Crystal & Symmetry & System & Method & Remark & Result \\
\hline
Ti3Al4C6 & R-3m & - & ML-DFT-r2SCAN & without LO-TO splitting & highest Γ-point phonon frequency 814 cm-1 \\
In$_{2}$O$_{3}$ & #167 & Ni-on-In substitution ($\mathrm{Ni_{In}}$) & ML-r²SCAN with HSE06 band edges & further charges may be stable & acceptor ionization energy (-/0) 2.03 eV \\
tetragonal BAsO$_{4}$(100) on a cubic FeS$_{2}$(100) substrate & - & - & ML-r²SCAN+rVV10 & this method failed a lab check & W$_{sep}$ 0.80 J/m^2 \\
3C-SiC(110) contacted by V$_{3}$Rh & - & - & ML-r²SCAN with HSE06 band edges & this method failed a lab check & E$_{c}$ − E$_{F}$ at the interface 0.42 eV \\
interface between AlTl and a-ZrO$_{2}$ & - & - & ML-DFT-r2SCAN & a learned potential made the glass; this method failed a lab check & EWF 3.65 eV \\
amorphous silicon lanthanum tantalum oxynitride (Si$_{0.46}$La$_{0.47}$Ta$_{0.07}$O$_{1.617}$N$_{0.122}$) & - & - & ML-DFT-HSE06 & a learned potential made the glass & predicted gap with tail states 4.97 eV \\
interface between largely disordered NiY and a-HfO$_{2}$ & - & - & ML-DFT-r2SCAN & a learned potential made the glass & unrelaxed W$_{sep}$ 3.88 J/m^2 \\
CaCd$_{2}$P$_{2}$(10-11) surface & #164 & - & ML-r²SCAN+rVV10 & - & ionization potential (IP) 4.09 eV \\
P63/mmc PdTe(10-10) on I-4 ZnGa2S4(100) & - & - & ML-r²SCAN+rVV10 & this method failed a lab check & W$_{sep}$ 0.46 J/m^2 \\
amorphous Co$_{0.44}$B$_{0.42}$Cr$_{0.14}$ & - & - & ML-DFT-r2SCAN & a learned potential made the glass & energy of formation -0.02 eV/atom \\
Pd$_{5}$ZnAs & #123 & - & ML-DFT-r2SCAN & - & G-modulus 54 GPa \\
NiFeF$_{4}$ & #65 & - & ML-r²SCAN+U & without LO-TO splitting & highest Γ-point phonon frequency 516 cm-1 \\